{"compound": "Cu2LaKB2Se6", "space_group": "P1", "method": "ML-HSE06", "high-frequency dielectric constant": 5.27}
{"compound": "RhPd3Cu8Zn12", "space_group": "P-6", "method": "ML-r2SCAN", "formation energy per atom [eV/atom]": -0.23}
{"compound": "melt-quenched amorphous Ta2O5–SiO2–La2O3 (45 mol% Ta2O5, 45 mol% SiO2, 10.1 mol% La2O3)", "method": "ML-r2SCAN", "remark": "a learned potential made the glass", "estimated bandgap energy with band tails included [eV]": 3.83}
{"compound": "Hf(10-11) [P6_3/mmc] contact to YAlO3(001) [Pnma]", "method": "ML-r2SCAN+rVV10 with HSE06 band edges", "remark": "this method failed a lab check", "n-SBH [eV]": 2.60}
{"compound": "WC on GaP(110)", "method": "ML-r2SCAN", "γ_int [J/m2]": 2.38}
{"compound": "Al4Ba3O9", "space_group": "P-1", "method": "ML-r2SCAN", "average lattice thermal conductivity κL at room temperature without isotope scattering (Boltzmann transport equation, r2SCAN) [W m-1 K-1]": 2.75}
{"compound": "Bi(01-12)/1L-Bi2Se3 junction", "method": "ML-r2SCAN+rVV10 with HSE06 band edges", "remark": "this method failed a lab check", "n-SBH [eV]": -0.75}
{"compound": "Al3Cd2Pd4", "space_group": "R3m", "method": "ML-PBEsol", "estimated electronic band gap [eV]": 0.00}
{"compound": "amorphous S-Te-Al (22 at.% Te and 16 at.% Al, balance S)", "method": "ML-r2SCAN", "remark": "a learned potential made the glass", "static dielectric constant ε0": 13.4}
{"compound": "PuZnF6(331) slab", "space_group": "Fm-3m", "system": "from the bulk band edges", "method": "ML-r2SCAN", "ionization energy [eV]": 7.99}
{"compound": "TiTaP3O12", "space_group": "R-3", "method": "ML-r2SCAN", "shear modulus of elasticity [GPa]": 46.8}
{"compound": "Mn6Re3B5Mo3C3", "space_group": "P2_1/m", "method": "ML-r2SCAN", "incompressibility [GPa]": 254}